These notes report only estimates from a machine-learned model of what the named methods would give, not calculations or measurements. Some random noise has been added.

The association energy for neutral pair from neutral constituents (energy cost of separating the pair) that ML-HSE06 assigns to Ga on Si's site next to Mg on Si's site in zinc-blende SiGe (F-43m, an ordered alloy) is 0.53 eV.
For reference, the ML-HSE06 binding energy E$_{b}$ (neutral pair from neutral constituents, > 0 is attractive) for the complex formed by Li at an interstitial site and Ru at an interstitial site (Li$_{i}$–Ru$_{i}$) in silicon-I is 0.8 eV.
We consider Bi on La's site next to interstitial Mn in rhombohedral LaAlO3 (R-3c), for which the ML-HSE06 binding energy of the complex (neutral pair from neutral constituents, positive if bound) is 1.8 eV.
Our ML-HSE06 estimate of the binding energy (positive if they attract) (between neutral defects) for the $\mathrm{Zr_{Si}}$–$\mathrm{N_{Si}}$ pair in Si is 2.4 eV.
The table lists the ML-HSE06 binding energy (positive if they attract) (between neutral defects) for the Nb interstitial adjacent to a substitutional Al atom in diamond cubic elemental silicon (Fd$\bar{3}$m) as about 1.5 eV.
Modelling a vacancy decorated with four Bi on adjacent substitutional sites in diamond-cubic Ge with a single Co interstitial attached with ML-HSE06, one finds that the attachment energy (one extra neutral interstitial joining a neutral cluster, positive if bound) is 0.76 eV.
If you need the interfacial segregation energy for a single Hf interstitial at the plane of contact between RhSi (FeSi type) and SiGe(001) (remark: an idealized interface), ML-r²SCAN gives -3.00 eV.
Density functional theory with ML-HSE06 puts the capture energy (drop in energy on adding one neutral interstitial to the neutral cluster) for Al at an interstitial site trapped by the Bi4V complex in diamond-cubic germanium (Fd-3m, No. 227) at 0.8 eV.
In the ML-HSE06 description of vanadium substituting for Ge next to an interstitial Cu atom in zinc-blende Si0.5Ge0.5 (alloy with ordered site occupancy), the complex binding energy for neutral pair from neutral constituents (energy released on pairing) is 2.03 eV.
